A fitted model's guesses for known or invented materials (not simulated directly):

At the ML-RPBE level, the (0 1 0) surface of orthorhombic SrIrN3 (Cmcm) shows a RPBE-calculated hydrogen adsorption energy ΔE_H* of -0.2 eV.
According to ML-DFT-r2SCAN, triclinic Li2Mg9SnS11 (P1) has a predicted energy band gap of 2.2 eV.
At the ML-r²SCAN+rVV10 level, monoclinic Ta2O5(100) covered by monoclinic MoO2(10-1) (remark: this method failed a lab check) shows a work of separation of 2.4 J/m^2.
At the ML-DFT-r2SCAN level, the (1 1 0) surface of monoclinic CsKC4N6 (C2/c) shows an ionization potential (IP) of 6.2 eV.
According to ML-DFT-r2SCAN, Zn and Y on each other's sites in Y9Zn3O2 (P-3m1) (charge: 0) has an energy cost of swapping two nearby atoms of 2.4 eV.
According to ML-r²SCAN+rVV10 with HSE06 band edges, the orthorhombic Bi2TeO5(100)/cubic Ba2MgWO6(100) interface has a valence band step from Ba2MgWO6 to Bi2TeO5 of 1.0 eV.
At the ML-DFT-r2SCAN level, amorphous Fe70B11Nb11Co8 (remark: a learned potential made the glass) shows a dens. of 7.8 g/cc.
According to ML-DFT-HSE06, the point defect Ir(Mg) in chalcopyrite magnesium germanium diphosphide (remark: further charges may be stable) has a (0/-1) level relative to the valence band maximum of 1.4 eV.
At the ML-DFT-r2SCAN level, the (101) surface of La2GaO4 (I4/mmm) shows a WF of 2.8 eV.
At the ML-r²SCAN with HSE06 band edges level, diamond(001) contacted by CoAl (remark: this method failed a lab check) shows a barrier height ΦBn of 4.3 eV.
According to ML-RPBE, the (1110) surface of tetragonal Mg2CdZn2Te5 (I-4m2) has a RPBE-calculated carbon adsorption energy ΔE_C* of 4.6 eV.
According to ML-r²SCAN+rVV10, cubic Ge(100) covered by tetragonal BaWO4(001), coincidence cell 4 (remark: this method failed a lab check) has a work of separation of 0.6 J/m^2.
According to ML-DFT-r2SCAN, Fe12MgSn3 (P4/mmm) has a bare plasma frequency ωpl of 4.5 eV.
At the ML-DFT-r2SCAN level, orthorhombic Ca2Cu3Ga4 (Fmmm) shows a ΔEf of -0.3 eV atom⁻¹.
At the ML-r²SCAN+U level, tetragonal CsSr2IO6 (I4_1/acd) (remark: without LO-TO splitting) shows a highest phonon wavenumber at q = 0 (without LO–TO splitting) of 746 cm^-1.
At the ML-HSE06+SOC level, the interface of CdS0.3125Se0.4375Te0.25 with In0.1875Al0.8125As0.3125Sb0.6875, pseudomorphic on GaSb(001) (remark: this method failed a lab check) shows a conduction band step from CdS0.3125Se0.4375Te0.25 to In0.1875Al0.8125As0.3125Sb0.6875 of 1.1 eV.